These calculated values have been blurred a little, so none is exact

HfO2 [Pca21], S migration by the vacancy mechanism, polar orthorhombic, on O's site, paired with a vacancy of O, charge +2 / approximate r2SCAN meta-GGA / E_m along [0 0 1] 1.58 eV
α-quartz GeO2 [P3121], Al on Ge's site next to a vacancy of O / approximate HSE06 hybrid DFT (remark: a lower state of Al_Ge–v_O(+2) may be missing) / association energy (Al_{Ge}⁰ + V_{O}⁺² -> (Al_{Ge}-V_{O})⁺², isolated defects minus complex) 0.85 eV
wurtzite GaN [P63mc], S on N's site next to interstitial N / approximate HSE06 hybrid DFT / association energy (neutral pair from neutral constituents, isolated defects minus complex) 1.73 eV
hexagonal La2O3 [P-3m1], Al on La's site next to N on O's site / approximate HSE06 hybrid DFT (remark: Al_La–N_O(+5) may not be converged; the host may rearrange around N_O(+5); N_O(+5) may not be converged) / association energy (Al_{La}⁰ + N_{O}⁺⁵ -> (Al_{La}-N_{O})⁺⁵, isolated defects minus complex) 1.75 eV
fcc gold, silver–vacancy pair moving on the gold sublattice / approximate r2SCAN meta-GGA / migration barrier for 3D percolation 0.84 eV
2H-tungsten diselenide [#194], point defect V_{W} / approximate HSE06 hybrid DFT (remark: at or just beyond a band edge in HSE06) / E_c − ε(0/+1) 1.74 eV
diamond cubic silicon [#227], Sn_{Si}-S_{Si} associate / approximate HSE06 hybrid DFT / ε(0/+1) − E_v 0.84 eV
alpha-quartz SiO2 [P3221], Hf on Si's site next to N on O's site / approximate HSE06 hybrid DFT / ε(+1/+2) − E_v 1.75 eV
cubic Sc2O3 [Ia-3], Mg on Sc's site next to a vacancy of Sc / approximate HSE06 hybrid DFT / ε(-1/0) − E_v 1.52 eV
InGaZnO4 [P2/m], N on O's site next to W on In's site, an ordered alloy / approximate HSE06 hybrid DFT (remark: N_O–W_In(+7) has rearranged away from the named sites; N_O–W_In(+7) may not be converged; N_O(+4) may not be converged; W_In(+3) may not be converged) / association energy (N_{O}⁺⁴ + W_{In}⁺³ -> (N_{O}-W_{In})⁺⁷, isolated defects minus complex) -2.77 eV
tungstenite (tungsten disulfide) [#194], V_{S}-Mo_{W} associate / approximate HSE06 hybrid DFT / association energy (Fermi energy at the valence band edge, isolated defects minus complex) -0.39 eV
4H-silicon carbide [#186], Si_{C}-As_{Si} associate / approximate HSE06 hybrid DFT (remark: As_Si–Si_C(+1) can rearrange into a lower defect; As_Si–Si_C can rearrange into a lower defect) / association energy (As_{Si}⁺¹ + Si_{C}⁰ -> (As_{Si}-Si_{C})⁺¹, isolated defects minus complex) 0.68 eV
ZnTe [F-43m], Cu migration by the interstitial mechanism, zinc-blende, charge +1 / approximate r2SCAN meta-GGA / migration barrier for 3D percolation 0.17 eV
bromellite (beryllium oxide), V_{Be}-B_{Be} associate / approximate HSE06 hybrid DFT (remark: some electrons of B_Be–v_Be(-5) may be the host's own; B_Be–v_Be(-5) may not be converged; B_Be(-4) can rearrange into a lower defect; B_Be(-4) may not be converged) / association energy (Fermi energy at the conduction band edge, isolated defects minus complex) -3.27 eV
diamond-cubic germanium, F_{i}-V_{Ge} associate / approximate HSE06 hybrid DFT / E_c − ε(-3/-2) 0.91 eV
baddeleyite (zirconia), Sc_{Zr}-Ca_{Zr} associate / approximate HSE06 hybrid DFT (remark: the host may rearrange around Ca_Zr–Sc_Zr(0); the host may rearrange around Ca_Zr(0)) / association energy (neutral pair from neutral constituents, isolated defects minus complex) 0.62 eV
HfZrO4 [Pc], N on O's site next to Sr on Hf's site, an ordered alloy / approximate HSE06 hybrid DFT / association energy (neutral pair from neutral constituents, isolated defects minus complex) 2.98 eV
rutile tin dioxide [#136], N_{O}-F_{O} associate / approximate HSE06 hybrid DFT (remark: F_O–N_O(+5) may not be converged; the host may rearrange around F_O–N_O(+5)) / ε(+1/+5) − E_v -0.09 eV
CuAu-I ordered InGaAs2 [P-4m2], Zn on Ga's site next to a vacancy of As, an ordered alloy / approximate HSE06 hybrid DFT / association energy (neutral pair from neutral constituents, isolated defects minus complex) 0.83 eV
zinc-blende boron nitride, interstitial nickel diffusion, q=0 / approximate HSE06 hybrid DFT / migration barrier for 3D percolation 1.48 eV
zirconium silicate (ZrSiO4) [#141], La_{Zr}-La_{Zr} associate / approximate HSE06 hybrid DFT / association energy (neutral pair from neutral constituents, isolated defects minus complex) -0.27 eV
α-alumina [#167], Ge_{Al}-C_{O} associate / approximate HSE06 hybrid DFT (remark: C_O–Ge_Al(-3) has rearranged away from the named sites) / association energy (C_{O}⁻² + Ge_{Al}⁻¹ -> (C_{O}-Ge_{Al})⁻³, isolated defects minus complex) 0.47 eV
CaF2 [Fm-3m], O on F's site next to interstitial F / approximate HSE06 hybrid DFT (remark: O_F–F_i(-2) is lower with its parts further apart) / ε(-2/-1) − E_v 4.89 eV
zinc-blende gallium phosphide, interstitial bromine diffusion, q=+1 / approximate r2SCAN meta-GGA / migration barrier for 3D percolation 1.02 eV